Approximate values: calculated results with some random noise added.

The short answer is that the approximate HSE06 + SOC valence band offset (first layer relative to the second layer) for the AlAsP (P content 25%)/InAlP (In content 18.75%) heterojunction, pseudomorphic on AlAs$_{0.75}$P$_{0.25}$(001) is 0.3 eV.
Modelling an interfacial Al_Ge or Al_Si defect in the Si$_{0.5}$Ge$_{0.5}$/Si(111) heterostructure (incorporated dose: 0.65x10^14 at/cm2) (remark: the alloy is an ordered stand-in) with approximate r2SCAN, one finds that the E$_{seg}$ (relative to bulk Si$_{0.5}$Ge$_{0.5}$) is about 0.08 eV.
The approximate r2SCAN+rVV10 prediction for the work of separation per unit area of P4/nmm PbClF(001) on Pnma SrZrO3(010) is about 0.47 J/m2.
Here the conduction band offset (top layer relative to the bottom layer) for CF/ZrNI bilayer is given by approximate r2SCAN+rVV10 with HSE06 band edges as -0.10 eV.
